These calculated values have been blurred a little, so none is exact.

Modelling the Si-Si pair (Si_Ga–Si_As) in zinc blende gallium arsenide (F4̄3m) with approximate HSE06 hybrid DFT, one finds that the pairing energy (energy cost of separating the pair) for E_F at the VBM is 1.0 eV.
Evaluating the pairing energy (energy cost of separating the pair) for E_F at the CBM for the P-As pair (P_N–As_N) in wurtzite gallium nitride with approximate HSE06 hybrid DFT gives 0.11 eV.
We report the approximate r2SCAN meta-GGA pairing energy (energy cost of separating the pair) for (Fe_Ga-Hᵢ) (q = +1) from Fe_Ga (q = 0) + Hᵢ (q = +1) for the H-Fe pair (Hᵢ–Fe_Ga) in β-gallium oxide (C2/m) as -0.22 eV.
The approximate HSE06 hybrid DFT prediction for the pairing energy (energy cost of separating the pair) for (P_Si-V_O) (q = +3) from P_Si (q = +1) + V_O (q = +2) of P on Si's site next to a vacancy of O in HfSiO4 (I41/amd) is about -0.7 eV.
The short answer is that the approximate PBE0 pairing energy (energy cost of separating the pair) for (La_Al-Zr_Al) (q = +2) from La_Al (q = +1) + Zr_Al (q = +1) for the Zr-La pair (Zr_Al–La_Al) in sapphire (alumina) is about 0.04 eV.
